Surrogate-model predictions

We ran ML-r2SCAN+rVV10 on an α-W(111)/K2PtCl4(100) junction (remark: this method failed a lab check: work of separation) and found that its work of separation is 0.75 J/m^2.
We ran ML-r2SCAN+rVV10 on a Zr5Al3C(0001)/BeTe(111)B junction (remark: this method failed a lab check: work of separation) and found that its work of separation is 2.33 J/m^2.
When a MgH2(100)/SnTe(111) junction is calculated with ML-r2SCAN+rVV10, the work of separation is 0.32 J/m^2.
When a MoC(10-10)/YF3(010) junction is calculated with ML-r2SCAN+rVV10 (remark: this method failed a lab check: work of separation), the work of separation is 0.3 J/m^2.
When Fd-3m ZrW2(110) on C2/c Nb2O5(100) is calculated with ML-r2SCAN+rVV10 (remark: this method failed a lab check: work of separation), the work of separation is 3.16 J/m^2.
When P42/mnm IrO2(110) on Fm-3m Al(111) is calculated with ML-r2SCAN+rVV10, the work of separation is 3.61 J/m^2.
We ran ML-r2SCAN+rVV10 on Fm-3m AcH2(110) on Fm-3m Cu(111) and found that its work of separation is 1.63 J/m^2.
We ran ML-r2SCAN+rVV10 on a LaRu2(100)/Rb2S(110) junction (remark: this method failed a lab check: work of separation) and found that its work of separation is 1.11 J/m^2.
When a PdCoO2(0001)/Sn(100) junction is calculated with ML-r2SCAN+rVV10, the work of separation is 3.79 J/m^2.
When P4/mmm NbRu(111) on Pmmm KAuO2(010) is calculated with ML-r2SCAN+rVV10 (remark: this method failed a lab check: work of separation), the work of separation is 1.27 J/m^2.
When a HoHg(110)/HfMo2(100) junction is calculated with ML-r2SCAN+rVV10, the work of separation is 3.2 J/m^2.
When a Ca(110)/Pd5B2(100) junction is calculated with ML-r2SCAN+rVV10, the work of separation is 2.64 J/m^2.
When P6222 NbGe2(0001) on Pm-3m TiRu(100) is calculated with ML-r2SCAN+rVV10, the work of separation is 4.36 J/m^2.
We ran ML-r2SCAN+rVV10 on the ZnTiO3(0001) (ilmenite structure)/Rh(111) interface (remark: this method failed a lab check: a work of adhesion's change between two substrates) and found that its work of separation is 1.39 J/m^2.
When a HoTl(100)/ZrNi3(0001) junction is calculated with ML-r2SCAN+rVV10, the work of separation is 3.33 J/m^2.
We ran ML-r2SCAN+rVV10 on a WO3(001)/cubic HfO2(110) junction and found that its work of separation is 0.65 J/m^2.
We ran ML-r2SCAN+rVV10 on a Sc3InN(110)/WN(10-10) junction and found that its work of separation is 2.6 J/m^2.
When the HfC(110) (rock salt structure)/Ce(111) interface is calculated with ML-r2SCAN+rVV10 (remark: this method has passed no lab check, and failed one on pairs that react), the work of separation is 4.09 J/m^2.
When the In2O3(01−12) (corundum structure)/Sc(0001) interface is calculated with ML-r2SCAN+rVV10 (remark: this method failed a lab check: a work of adhesion's change between two substrates), the work of separation is 5.57 J/m^2.
When a WB2(0001)/CuBr(111)A junction is calculated with ML-r2SCAN+rVV10 (remark: this method failed a lab check: work of separation), the work of separation is 1.9 J/m^2.
We ran ML-r2SCAN+rVV10 on a NbRh3(110)/YP(100) junction and found that its work of separation is 3 J/m^2.
We ran ML-r2SCAN+rVV10 on Fm-3m NbC(100) on Pnma ThS2(100) (remark: this method failed a lab check: work of separation) and found that its work of separation is 0.86 J/m^2.
We ran ML-r2SCAN+rVV10 on an AuZn(110)/KF(100) junction (remark: this method failed a lab check: work of separation) and found that its work of separation is 0.39 J/m^2.
When a SrTe(100)/GaF3(10-14) junction is calculated with ML-r2SCAN+rVV10, the work of separation is 0.81 J/m^2.
We ran ML-r2SCAN+rVV10 on a TaSi2(10-11)/MgAg(110) junction and found that its work of separation is 2.26 J/m^2.
When P63/mmc PdTe(10-10) on Fm-3m ThP(100) is calculated with ML-r2SCAN+rVV10, the work of separation is 1.15 J/m^2.
When a hexagonal Si3N4(10-10)/SrTa2O6(100) junction is calculated with ML-r2SCAN+rVV10, the work of separation is 1.92 J/m^2.
When the B-terminated ReB2(0001) (rhenium diboride structure)/CuPd(110) interface is calculated with ML-r2SCAN+rVV10 (remark: this method has passed no lab check, and failed one on pairs that react), the work of separation is 2.99 J/m^2.
We ran ML-r2SCAN+rVV10 on an Ag(111)/PbBr2(100) junction (remark: this method failed a lab check: work of separation) and found that its work of separation is 0.35 J/m^2.
We ran ML-r2SCAN+rVV10 on the MoB(110) (α-MoB structure)/Ir(001) interface (remark: this method has passed no lab check, and failed one on pairs that react) and found that its work of separation is 5.15 J/m^2.
When a Pd3P2S8(0001)/CaI2(0001) junction is calculated with ML-r2SCAN+rVV10, the work of separation is 0.11 J/m^2.
We ran ML-r2SCAN+rVV10 on a Ta(110)/Ti5Si4(101) junction and found that its work of separation is 4.22 J/m^2.